Surrogate-model predictions for possibly hypothetical materials (not simulated directly).

Crystal, Symmetry, Method, Imaginary part of the interband dielectric function at 2 eV
Bi2Pd5Ba, P4/mmm, ML-r2SCAN, 15
ZnPtEr, Pnma, ML-r2SCAN, 15
Zn2Pd4Mg3, P-3m1, ML-r2SCAN, 7
Co4AuCu, C2/m, ML-r2SCAN, 18
CrCo3B2, C2/m, ML-r2SCAN, 27
La2ZrPt2, P4/mbm, ML-r2SCAN, 17
BaRh2Ga9, P1, ML-r2SCAN, 30
CuCo2La3, P4/mmm, ML-r2SCAN, 23
Bi3Te2S2, Fdd2, ML-r2SCAN+rVV10, 22
BeGe2P2, P-3m1, ML-r2SCAN+rVV10, 8
Au6Ag6La, Immm, ML-r2SCAN, 9
Pt3Hf2Ti, P4/mmm, ML-r2SCAN, 14
AlPt2Na, Cmcm, ML-r2SCAN+rVV10, 16
Cu4Pt7Ti3, Cmmm, ML-r2SCAN, 33
Ga3Hf3Ca2S3N, Amm2, ML-r2SCAN, 14
Ga3Pt2SnAl3, P-62m, ML-r2SCAN, 28
YSb2Te4, Cmcm, ML-r2SCAN+rVV10, 25
Al5PtRhCa, Imm2, ML-r2SCAN, 14
Ta2Ti5Si5Mo2Pt, P42/mmc, ML-r2SCAN, 24
Pd5ScCa4, P4/mmm, ML-r2SCAN, 7
Mn3V7GePt, C2, ML-r2SCAN, 28
Au6RhCuGaSc10, P63mc, ML-r2SCAN, 10
In3Sc5SiTe7, P2/m, ML-r2SCAN+rVV10, 14
EuRbS2, R-3m, ML-r2SCAN+rVV10, 1.1